# Machine-learning estimates for known or invented materials (not simulated directly)

formula  theory  remark  band offset VBM(film) − VBM(substrate) [eV]
CaB2O4(001) [Pbcn] on top of Bi2Se3(0001) [R-3m]  ML-r2SCAN+rVV10 with HSE06 band edges  -  -1.6
Pnma Ca2Sn(001) on P42/nmc ZrO2(100), fit 2  ML-r2SCAN+rVV10 with HSE06 band edges  -  5.0
CdCl2(0001) [R-3m] on top of MgPSe3(0001) [R-3]  ML-r2SCAN+rVV10 with HSE06 band edges  -  -2.2
AlN(10-10) [P63mc] on top of NaLuS2(0001) [R-3m]  ML-r2SCAN+rVV10 with HSE06 band edges  -  -1.8
K2PdCl6(110) [Fm-3m] on top of HfSiO4(110) [I41/amd]  ML-r2SCAN+rVV10 with HSE06 band edges  -  0.6
P-4m2 InGaAs2(001) [zincblende (100)] on Pn-3m Cu2O(111), fit 2  ML-r2SCAN+rVV10 with HSE06 band edges  -  0.7
HfZrO4(001) [P21] [ferroelectric hafnia (100)] on top of Ba2TiO4(001) [P21/c]  ML-r2SCAN+rVV10 with HSE06 band edges  -  -1.2
Pnnm PtO2(100) on Pnma Ca2Si(001)  ML-r2SCAN+rVV10 with HSE06 band edges  -  -1.0
Fm-3m NaCl(100) on P-43m Cu3VS4(100)  ML-r2SCAN+rVV10 with HSE06 band edges  -  -2.6
YSF(10-10) [P63/mmc] on top of InP(110) [F-43m]  ML-r2SCAN+rVV10 with HSE06 band edges  -  -1.5
LiAlGe(100) [F-43m] on top of BaTiO3(100) [P4mm], lattice match 3  ML-r2SCAN+rVV10 with HSE06 band edges  -  3.5
La2Hf2O7(110) [Fd-3m] on top of XeF2(110) [I4/mmm]  ML-r2SCAN+rVV10 with HSE06 band edges  -  1.2
Fm-3m Rb2PbCl6(110) on P63mc ZnO(10-10)  ML-r2SCAN+rVV10 with HSE06 band edges  -  -1.2
P21/c GeS2(001) on Pnma SrCaGe(001)  ML-r2SCAN+rVV10 with HSE06 band edges  -  -2.3
PtS2(0001) [P-3m1] on top of Te4O9(0001) [R-3]  ML-r2SCAN+rVV10 with HSE06 band edges  -  1.6
RbSmO2(10-14) [R-3m] on top of InGaZnO4(11-20) [R3m]  ML-r2SCAN+rVV10 with HSE06 band edges  4f levels left out  0.2
P-4m2 CdZnTe2(112) [zincblende (110)] on Cmcm InPO4(001)  ML-r2SCAN+rVV10 with HSE06 band edges  -  1.9
InN(0001)A [P63mc] on top of Ag2BaSnSe4(001) [I222]  ML-r2SCAN+rVV10 with HSE06 band edges  -  -1.5
MgSe(100) [Fm-3m] on top of ZrSe2(0001) [P-3m1]  ML-r2SCAN+rVV10 with HSE06 band edges  -  0.3
NbFeSb(110) [F-43m] on top of GaN(110) [F-43m]  ML-r2SCAN+rVV10 with HSE06 band edges  -  1.6
RbLaSe2(0001) [R-3m] on top of Li2S(111) [Fm-3m]  ML-r2SCAN+rVV10 with HSE06 band edges  -  1.7
KF(100) [Fm-3m] on top of InVO4(011) [Cmcm], lattice match 2  ML-r2SCAN+rVV10 with HSE06 band edges  -  -0.4
Fm-3m CaSe(100) on Pbcn BiVO4(010)  ML-r2SCAN+rVV10 with HSE06 band edges  -  2.5
ZnSe(110) [F-43m] on top of CaGa4O7(20-1) [C2/c]  ML-r2SCAN+rVV10 with HSE06 band edges  -  1.8